# Estimates from a network trained on simulations for known or invented materials

[ML-r2SCAN] Pb₂TiO₆ (space group Pc): formation energy = -1.73 eV per atom
[ML-r2SCAN] Sr4Mg13Ni10Au3 (space group Pmmm): formation energy = -0.19 eV per atom
[ML-r2SCAN] MoAl₄C₃ (space group R3̄m): formation energy = -0.04 eV per atom
[ML-r2SCAN] YSc₂GeRh (space group Cm): formation energy = -0.83 eV per atom
[ML-r2SCAN] Pr₃Mn₄Sn₄ (space group Immm): formation energy = -0.53 eV per atom
[ML-r2SCAN] Zr₅V₂BN₅ (space group R3m): formation energy = -1.56 eV per atom
[ML-r2SCAN] RbNaTaNbO₆ (space group P2₁): formation energy = -2.79 eV per atom
[ML-r2SCAN] Sb₁₁Ag₄In₉ (space group Cmmm): formation energy = -0.06 eV per atom